Estimated by a model fitted to DFT

Crystal & Symmetry & Case & Theory & Result \\
\hline
bulk 2H-WS2 & - & interstitial Cl atom with charge -1 & ML-HSE06 & energy barrier for diffusion (excluding formation) 1.1 eV \\
ZnSe & - & Br_i [+1], zinc-blende & ML-r2SCAN & migration barrier 0.58 eV \\
fluorite CaF2 & - & N on interstitial sites with charge +3 & surrogate HSE06 & energy barrier for diffusion (excluding formation) 1.05 eV \\
monoclinic ZrO2 & - & -6 state of Ag(Zr) diffusing via V(Zr) & ML-predicted r2SCAN & migration energy 2.3 eV \\
Y3Al5O12 & Ia-3d & Fe migration by the interstitial mechanism, garnet, charge 0 & estimated HSE06 & diffusion barrier 0.52 eV \\
Cu2O & Pn-3m & Ag on interstitial sites carrying total charge +1, cuprite & estimated HSE06 & migration barrier 0.28 eV \\
ZnO & P63mc & N migration by the interstitial mechanism, wurtzite, charge +3 & surrogate r2SCAN & hopping barrier for long-range diffusion 1.42 eV \\
Al2O3 & - & interstitial C atom [+2], θ-phase & estimated HSE06 & migration barrier 1.18 eV \\
InP & F-43m & Mn migration by the interstitial mechanism, zinc-blende, charge +1 & ML-estimated HSE06 & energy barrier for diffusion (excluding formation) 0.69 eV \\
NiSi & Pnma & Pt migration by the vacancy mechanism, orthorhombic, on Si's site, paired with a vacancy of Si & ML-estimated r2SCAN & diffusion barrier 1.9 eV \\
Sc2O3 & Ia-3 & Mo_Sc bound to a nearest-neighbour Sc vacancy with charge 0, bixbyite & ML-predicted r2SCAN & migration enthalpy 3.45 eV \\
C & Fd-3m & Ca hopping via vacancies, diamond-cubic, on C's site, paired with a vacancy of C, charge -2 & ML-r2SCAN & migration energy 8.58 eV \\
HfZrO4 & Pc & Mn_i with charge +4, ordered ferroelectric & estimated r2SCAN & migration barrier 2.4 eV \\
Si & Fd-3m & substitutional Re on the Si sublattice diffusing with a Si vacancy with charge 0, diamond-cubic & surrogate r2SCAN & migration enthalpy 1.84 eV \\
GaN & P63mc & interstitial Si diffusion, wurtzite, charge 0 & ML-estimated HSE06 & kinetic barrier to long-range diffusion 1.16 eV \\
Si2N2O & - & Cr atom at an interstitial site in charge state 0, orthorhombic & ML-r2SCAN & energy barrier for diffusion (excluding formation) 0.45 eV \\
Al & Fm-3m & Al-site Cd with an adjacent Al vacancy, fcc & surrogate r2SCAN & activation energy for migration 0.77 eV \\
ZrN & - & Cd on the Zr site paired with a Zr vacancy, rock-salt & ML-predicted r2SCAN & activation energy for migration 3.23 eV \\
BN & - & mobile interstitial La with charge +3, zinc-blende & ML-r2SCAN & migration enthalpy 3.48 eV \\
germanium & - & interstitial Cu atoms with charge +2 & ML-estimated r2SCAN & energy barrier for diffusion (excluding formation) 0.22 eV \\
ZnTe & F-43m & Si(i) in the 0 charge state, zinc-blende & surrogate r2SCAN & migration barrier 0.52 eV \\
β-Si3N4 & - & C_N-V_N pair carrying total charge +2 & estimated r2SCAN & kinetic barrier to long-range diffusion 3.93 eV \\
YOF & - & +1 state of N on interstitial sites, rhombohedral & ML-estimated r2SCAN & hopping barrier for long-range diffusion 1.38 eV \\
GeO2 & P42/mnm & vacancy-mediated S_O (V_O partner) with charge +2, rutile & surrogate HSE06 & migration barrier 2.62 eV \\